| formula | space group | case | functional | remark | transition level above valence band (+1/0) [eV] |
|---|---|---|---|---|---|
| Al3In5S12 | C2/m, #12 | bromine on the sulfur site | ML-r²SCAN with HSE06 band edges | further charges may be stable | 2.26 |